Machine-learning estimates, not calculations

When P63/mmc Ti(10-11) on Fm-3m Pb(100) is calculated with ML-estimated r2SCAN+rVV10, the work of separation W_sep is 2.25 J m-2. When CuAl2-structured ditantalum boride (101) covered by osmium(0001) is calculated with ML-estimated r2SCAN+rVV10 (remark: this method has passed no lab check, and failed one on pairs that react), the work of separation W_sep is 5.32 J m-2. We ran ML-estimated r2SCAN+rVV10 on P6/mmm ScB2(10-11) on P-4m2 InGaSb2(100) [zincblende (110)] (remark: this method failed a lab check: work of separation) and found that its work of separation W_sep is 1.58 J m-2. We ran ML-estimated r2SCAN+rVV10 on zirconium dodecaboride (100) deposited on Pm(0001) and found that its work of separation W_sep is 3.55 J m-2.